Values estimated by a neural network for real and hypothetical materials.

* YPt2InSb (space group P21/m, No. 11): ML-r2SCAN meta-GGA E_f -0.9 eV/atom
* TiTa3Ga2C2 (space group P3m1, No. 156): ML-r2SCAN meta-GGA E_f -0.7 eV/atom
* SrLa6In5 (space group Immm, No. 71): ML-DFT (PBEsol) E_f -0.5 eV/atom
* Ba2SbS2Se2 (space group I4/mmm, No. 139): ML-r2SCAN meta-GGA E_f -1.5 eV/atom